Estimates for ideal, clean interfaces

Crystal & Theory & Remark & Interface separation energy [J/m2] \\
\hline
zirconium disilicide (010)/CuBS₂ (101) interface & estimated r2SCAN+rVV10 & this method failed a lab check: work of separation & 2.49 \\